Estimates, from a fitted model

# ML-estimated bulk modulus [GPa]; ML-estimated Young modulus [GPa]; ML-estimated shear modulus [GPa]; ML-estimated thermal conductivity k [W m⁻¹ K⁻¹]; ML-estimated atomic volume [Å³]
Mn0.49Zn0.51O = 140, 120, 48, 6.5, 11.64
ZrV2Co4 = 180, 180, 67, 12.6, 12.93
YSiBi = 71, 100, 38, 12.3, 24.7
Cd0.13Zn0.87Te = 49, 57, 22, 3.91, 28.8
YAs12Os4 = 150, 200, 80, 3.55, 18.03
Mn3.45Sn0.55 = 90, 150, 57, 6.0, 14.16
Rh0.63Ru0.37 = 280, 410, 160, 102, 13.62
Ba0.99Sr0.01Te = 33, 46, 18, 3.93, 42.0
SiMn2Te4 = 28, 40, 16, 1.40, 28.2
ErPSe = 90, 120, 51, 2.34, 20.8
RuN3 = 120, 180, 70, 22.4, 10.49
NH4As4S6Br = 16, 23, 9, 1.28, 18.97
Ho2TiTe5 = 48, 70, 27, 0.83, 27.7
Pd2W3N = 350, 340, 130, 18.7, 13.29
CuAg3(VO3)2 = 100, 78, 29, 1.20, 12.81
Hg3B6OsS14 = 36, 46, 18, 1.84, 19.25
Si0.55Sn0.45 = 68, 100, 41, 29.5, 25.7
DyO2 = 180, 190, 74, 5.2, 12.64
Co4H6Se3N8O8 = 27, 35, 13, 2.00, 12.40
P21/m SrSb2 = 33, 49, 19, 1.27, 31.4
Mn3MgPtO6 = 160, 150, 58, 3.91, 11.27
P-1 KCuP2H5O9 = 34, 50, 19, 2.11, 10.87
Ge0.02Hf0.98Te2 = 31, 49, 20, 2.34, 29.7
Ta2Te = 73, 90, 35, 7.0, 21.1
P6322 Ti3S = 140, 140, 53, 4.29, 15.61
Mn2RhCd8 = 71, 90, 33, 16.8, 19.74
As2O = 23, 39, 16, 5.2, 20.5
Te2Pd0.98Au0.02 = 65, 71, 26, 19.7, 24.0
C2/m BaN = 32, 42, 17, 1.79, 25.2
YbB1.98Pt0.02 = 180, 230, 90, 23.7, 11.41
Ti3Si0.1Ge0.9C2 = 190, 320, 130, 35.1, 12.23
CoH2SeO5 = 47, 60, 24, 2.29, 10.68